Estimated by a model fitted to DFT

Formula  Method  Remark  Work of separation [J/m²]
trigonal silicon ditelluride (0001) deposited on B2 NdCd(100)  ML-r2SCAN+rVV10  -  2.53
cubic Laves phase LuIr$_{2}$(111) deposited on cubic LaNi$_{2}$(111)  ML-r2SCAN+rVV10  -  4.13
rock-salt ThGe(100) deposited on body-centered cubic lithium(100)  ML-r2SCAN+rVV10  -  1.24
P-3m1 CaMg2Sb2(0001) on Pnnm InS(100)  ML-r2SCAN+rVV10  -  0.46
tin dioxide (101)–tungsten(110) interface  ML-r2SCAN+rVV10  this method failed a lab check: a work of adhesion's change between two substrates  3.81
tetragonal titanium aluminide (001) deposited on cubic ruthenium disulfide (100)  ML-r2SCAN+rVV10  this method failed a lab check: work of separation  4.58
hexagonal hafnium(0001) deposited on cubic gallium antimonide (111)B  ML-r2SCAN+rVV10  this method failed a lab check: work of separation  2.95
cubic Ba$_{3}$SnO(100) deposited on chalcopyrite CaGeN$_{2}$(100)  ML-r2SCAN+rVV10  this method failed a lab check: work of separation  2.02
rhombohedral KHoS$_{2}$(10-14) deposited on cubic potassium oxide (111)  ML-r2SCAN+rVV10  -  0.57
cubic NiMnSb(100) deposited on cubic LaNi$_{2}$(100)  ML-r2SCAN+rVV10  -  2.99
orthorhombic titanium digermanide (010) deposited on hexagonal Sc$_{5}$Ge$_{3}$(0001)  ML-r2SCAN+rVV10  -  2.49
tetragonal Nb$_{5}$Se$_{4}$(110) deposited on body-centered cubic molybdenum(100)  ML-r2SCAN+rVV10  -  2.61
orthorhombic iridium monosilicide (011) deposited on orthorhombic germanium monosulfide (001)  ML-r2SCAN+rVV10  this method failed a lab check: work of separation  1.34
tetragonal tin dioxide (110) deposited on cubic Ca$_{3}$SnO(110)  ML-r2SCAN+rVV10  -  2.04
cubic titanium nitride (100) deposited on tetragonal cesium azide (112)  ML-r2SCAN+rVV10  this method failed a lab check: work of separation  1.12
zinc-blende silver iodide (110) deposited on cubic gallium phosphide (110)  ML-r2SCAN+rVV10  -  0.63
MgCu2-type YNi$_{2}$(110) deposited on β-DyH$_{2}$(110)  ML-r2SCAN+rVV10  -  2.39
Pm-3m YPd3(110) on Fm-3m Cu(100)  ML-r2SCAN+rVV10  -  3.18
tetragonal niobium tetratelluride (100) deposited on tetragonal molybdenum disilicide (101)  ML-r2SCAN+rVV10  -  1.09
P-3m1 CaMg2Bi2(0001) on F-43m CdS(110)  ML-r2SCAN+rVV10  -  0.87
body-centered cubic niobium(110) deposited on C49 zirconium disilicide (021)  ML-r2SCAN+rVV10  -  3.65
niobium pentoxide (100)–titanium(0001) interface  ML-r2SCAN+rVV10  this method failed a lab check: a work of adhesion's change between two substrates  4.3
hexagonal ZrNi$_{3}$(10-10) deposited on orthorhombic titanium digermanide (001)  ML-r2SCAN+rVV10  -  4.22
B2 NdZn(100) deposited on tetragonal thallium indium ditelluride (211)  ML-r2SCAN+rVV10  this method failed a lab check: work of separation  1.74